At the ML-DFT-r2SCAN level, the (100) surface of YMoN3 (Pna21) shows an ionization potential of 5.6 eV.